These calculated values have been blurred a little, so none is exact.

For Cu_i at the Si$_{0.5}$Ge$_{0.5}$/Si(001) heterointerface (1.69×10¹⁴ per cm²) (remark: another sort of site lies lower; the alloy is an ordered stand-in), the energy of segregation from the silicon interior to the interface expected from approximate r²SCAN is 0.03 eV.
In this work, the highest saddle-point energy for solute jumps for Zr migration by the vacancy mechanism in Ga2O3 (C2/m, β-phase, on Ga's site, paired with a vacancy of Ga, charge -2) (remark: r2SCAN's barrier changed by -0.36 eV from the smaller supercell to the larger, so it may not be converged in the cell's size) at the approximate HSE level is about 2.41 eV.
Applied to the V$_{Al}$–Mg$_{Al}$ complex in theta-aluminium oxide (C2/m, no. 12) (remark: the host may rearrange around Mg_Al–v_Al(+1); Mg_Al–v_Al can rearrange into a lower defect; the host may rearrange around v_Al(+1)), approximate PBE0 gives the E$_{b}$ (> 0 is attractive) for Mg$_{Al}^{0}$ + V$_{Al}^{1+}$ ⇌ (Mg$_{Al}$-V$_{Al}$)$^{1+}$ as 0.43 eV.
The entry for migration of the Si interstitial in zincblende boron arsenide (charge state 0) records the approximate HSE energy barrier for three-dimensional migration as about 1.7 eV.
The entry for ML α-In$_{2}$Se$_{3}$ (tetrahedral In down) on a RuAl(110) electrode (remark: the sheet didn't stay whole) records the approximate r²SCAN+rVV10 W$_{ad}$ (unrelaxed) as about 3.1 J/m².
Entry for the Ti$_{Al}$–C$_{O}$ complex in alpha-aluminium oxide: approximate PBE0 (1−/2−) double acceptor level above the valence band = 6.9 eV.
Method: approximate HSE; property: E$_{b}$ (> 0 is attractive) for neutral pair from neutral constituents; structure: the V$_{Zr}$–Si$_{Zr}$ complex in monoclinic zirconium oxide (remark: the host may rearrange around Si_Zr–v_Zr(0); the host may rearrange around v_Zr(0); v_Zr can rearrange into a lower defect); value: about 1.18 eV.
Using approximate HSE, we find that the E$_{mig}$ along [1 0 0] for migration of the Cr interstitial in rutile germanium oxide (charge state +3, unpaired electrons: 3) is about 1.87 eV.
This section concerns Be migration by the vacancy mechanism in GaAs (F-43m, zinc-blende, on Ga's site, paired with a vacancy of Ga, charge -4) (remark: The guest and the vacancy have formal charges of one sign, so they may repel, and be kept together only by the definition), whose highest saddle-point energy for solute jumps in approximate HSE is about 2.51 eV.
For the Mg$_{Hf}$–Al$_{Zr}$ complex in ordered Hf$_{0.5}$Zr$_{0.5}$O$_{2}$ (Pc, no. 7, an ordered alloy) (remark: the host may rearrange around Al_Zr–Mg_Hf(0); Al_Zr–Mg_Hf can rearrange into a lower defect; the host may rearrange around Mg_Hf(0)), approximate HSE gives the E$_{b}$ (> 0 is attractive) for neutral pair from neutral constituents as 1.4 eV.
